| Formula | Symmetry | Theory | R2SCAN gap with the coupling [eV] |
|---|---|---|---|
| triclinic Zn₁₆H₁₂Br₂O₃ | P1̄ | ML-r²SCAN + SOC | 1.07 |
| orthorhombic Ca₂ZrS₄ | Cmmm | ML-r²SCAN + SOC | 1.83 |
| SrAl2O4 | Ama2 | ML-r²SCAN + SOC | 4.70 |
| monoclinic Se₂H₁₀N₂O₆P₂Zn₂ | P2₁/c | ML-r²SCAN + SOC | 4.47 |